Estimates from a network trained on simulations (not first-principles results):

Calculations on Mg5Rh2Pd in Pbam with ML-DFT-PBEsol yield a shear modulus of 39.1 GPa.
Calculations on Zn4H8MnN4O8 in C2/c with ML-r²SCAN+rVV10 yield a shear modulus of 14.3 GPa.